Machine-learning estimates, not calculations

## alpha-quartz GeO2, nearest-neighbor pair of Zr at a Ge site and F at an O site
estimated HSE06 results
binding energy evaluated at the host's own trapped hole's level: 0.43 eV